Pd2Al (001) (space group No. 139) was studied in ML-RPBE, where its CH3 adsorption energy (RPBE) equals 1.0 eV.
Within ML-r²SCAN, Zn2AuBiS4 (space group No. 121) is found to have a CBM effective mass of 0.4 mₑ.
Within ML-r²SCAN, a neutral vacant Ti site in TiPdAuIn (space group No. 216) (Ti-rich limit) is found to have a ΔEf of 1.1 eV.
Within ML-r²SCAN+rVV10, single-layer antimonene contacted by Ag(100) is found to have an unrelaxed work of adhesion of 0.9 J m-2.
CaCrTeO6 (space group No. 2) was studied in ML-r²SCAN and HSE06, where its low-frequency dielectric constant equals 12.
Within ML-r²SCAN, Sr2LiInNi2Ge10 (space group No. 115) is found to have an enthalpy of formation of -0.2 eV/atom.
Within ML-r²SCAN, Cu2Ga2Se3S (space group No. 5) is found to have a low-frequency dielectric constant of 11.
single-layer MoSi2N4 contacted by CuZn(110) was studied in ML-r²SCAN+rVV10, where its unrelaxed work of adhesion equals 0.4 J m-2.
single-layer ZrSe2 contacted by Ir(111) was studied in ML-r²SCAN+rVV10 with HSE06 band edges (remark: this method failed a lab check), where its Schottky barrier Φn equals 0.5 eV.
amorphous Ge25As12Si4Te59 was studied in an ML model of a learned potential, where its ρ_mass equals 5.1 g cm⁻³.
V6CoSi (210) (space group No. 200) was studied in ML-r²SCAN, where its E_vac − EF equals 4.3 eV.
Within ML-r²SCAN, SrPd5Te (110) (space group No. 123) is found to have an energy of hydrogen adsorption with the regularized-restored SCAN (r²SCAN) functional of -0.8 eV.
ZnCo2 (space group No. 194) was studied in ML-PBEsol, where its electrical resistivity at 300 K equals 10 uOhm cm.
Within ML-HSE06 with spin–orbit coupling, the Al0.125Ga0.875As0.375Sb0.625–InxGa1−xAs (x = 0.5625) heterointerface (substrate: In0.25Ga0.75As(110)) (remark: this method failed a lab check) is found to have a ΔEv (Al0.125Ga0.875As0.375Sb0.625 relative to In0.5625Ga0.4375As) of 0.5 eV.
Within ML-r²SCAN, the amorphous SiO2/HfO2 interface with 10.9×10¹⁴ actinium atoms per cm² added as an oxide layer (remark: a learned potential made the glass; this method failed a lab check; the HfO2 is largely crystalline) is found to have a shift in threshold voltage of -0.60 V.
Be replacing B in Sr14SnB14O36 (space group No. 2) was studied in ML-r²SCAN with HSE06 band edges (remark: further charges may be stable), where its (0/1−) thermodynamic transition level above the valence band edge equals 1.2 eV.
Within ML-r²SCAN+rVV10, tetragonal Ta2Se(001) on tetragonal YPO4(100) (remark: this method failed a lab check) is found to have an interfacial work of separation of 0.4 J m-2.
Al4VFe5Ge3Rh3 (space group P-6m2) was studied in ML-r²SCAN, where its estimated energy band gap equals 0.0 eV.
Within ML-r²SCAN+rVV10, Be2Cd2Te3Se (space group No. 5) is found to have a G of 25 GPa.
amorphous Ti87Si13 oxide was studied in ML-r²SCAN+rVV10 (remark: a learned potential made the glass), where its elastic modulus equals 112 GPa.
Within ML-HSE06, CdZnS2 (110) (space group No. 122) (from the bulk band edges) is found to have an ionization potential (IP) of 6.7 eV.
W5Si3 in contact with Si(001), with interfacial Ir was studied in ML-r²SCAN, where its interfacial energy equals 1.1 J m-2.
In4GeSb2Te (110) (space group No. 121) (from the bulk band edges) was studied in ML-r²SCAN+rVV10, where its ionization potential (IP) equals 4.9 eV.
Within ML-r²SCAN, amorphous SiO2/HfO2 with an oxide layer of 75% Nd and 25% Dy (remark: a learned potential made the glass; this method failed a lab check; the HfO2 is largely crystalline) is found to have a shift in threshold voltage of -0.54 V.
Within ML-r²SCAN+rVV10, SbAs2H4ClO2 (space group P-1) is found to have an effective mass of holes of 1.3 mₑ.
Within ML-r²SCAN, KCd(CO3)F (space group No. 188) is found to have a low-frequency dielectric constant of 7.
CuSe (21-30) (space group No. 194) was studied in ML-r²SCAN, where its γ_surf equals 0.3 J m-2.
Within ML-r²SCAN, Nb6NiRu (space group No. 200) is found to have an enthalpy of formation of -0.2 eV/atom.
Within ML-r²SCAN+rVV10 with HSE06 band edges, single-layer ZrS2 contacted by TaS2 (remark: this method failed a lab check) is found to have a Schottky barrier Φn of 1.0 eV.
Within ML-r²SCAN+rVV10 with HSE06 band edges, monolayer Bi2Te3 on Cd(0001) (remark: this method failed a lab check) is found to have a Schottky barrier Φn of -0.8 eV.
Within ML-r²SCAN, Sc5CZr2Au (space group No. 123) is found to have a G of 49 GPa.
amorphous 27.4Al2O3·48.4MgO·24.2SiO2 was studied in an ML model of a learned potential, where its ρ_mass equals 2.8 g cm⁻³.